Output of a DFT surrogate (not calculations):

* Li2Cs14Si18C (Pa-3): ML-r²SCAN predicted bandgap 1.67 eV
* Nb2HfTe9 (P21/m): ML-r²SCAN predicted bandgap 0.00 eV
* SbH5C6SO4 (P-1): ML-r2SCAN+rVV10 predicted bandgap 3.18 eV
* C13H13FO4 (P21): ML-r2SCAN+rVV10 predicted bandgap 3.59 eV
* LiH3As2O7 (P-1): ML-r²SCAN predicted bandgap 4.54 eV
* HfGe (Pnma): ML-r²SCAN predicted bandgap 0.00 eV
* Fe23O25 (P-1): ML-r2SCAN+U predicted bandgap 1.08 eV
* AmBr4Al (I4/m): ML-r2SCAN+rVV10 predicted bandgap 0.81 eV